Machine-learning estimates, not calculations

Crystal & System & Method & Pairing energy (positive if bound) for neutral pair from neutral constituents [eV] \\
\hline
m-hafnium oxide & Mn incorporated on the Hf sublattice paired with Ca incorporated on the Hf sublattice & estimated HSE06 & 0.83 \\